# Approximate values from a learned model for known or invented materials

We ran ML-r²SCAN on the (110) surface of Al2Si2TeS3 (Pmm2) and found that its specific surface energy is 0.42 J/m2. We ran ML-r²SCAN on the (110) surface plane of Hf₃Ru₄Ga (No. 123) and found that its specific surface energy is 2.46 J/m2. When the (11-20) surface plane of Zr₉GeTe₁₅ (No. 156) is calculated with ML-r²SCAN+rVV10, the specific surface energy is 0.72 J/m2. We ran ML-GGA-PBEsol on the (10-11) surface of Sc2Cu3Zn8Pt6 (R-3m) and found that its specific surface energy is 1.43 J/m2. We ran ML-r²SCAN+rVV10 on the (101) surface plane of Cu₆Ag₂TeSe₃Cl₂₄ (No. 128) and found that its specific surface energy is 0.22 J/m2. We ran ML-GGA-PBEsol on the (112) surface plane of ZrTe₂ (No. 140) and found that its specific surface energy is 0.41 J/m2. We ran ML-r²SCAN on the (111) surface plane of CaYZn (No. 38) and found that its specific surface energy is 0.81 J/m2. When the (011) surface plane of La₄Ag₁₂Au₄O₁₉ (No. 2) is calculated with ML-r²SCAN+U+rVV10, the specific surface energy is 0.95 J/m2.